Estimated by a model fitted to DFT

At the ML-r²SCAN+rVV10 level, Nb3B2(110) (P4/mbm) on a ZnTiO3(0001) (R-3) substrate (remark: this method failed a lab check: work of separation) shows a separation work of 2.44 J/m^2.

At the ML-r²SCAN+rVV10 level, V3B4(001) (Immm) on a PdGa(100) (P2_13) substrate shows a separation work of 3.41 J/m^2.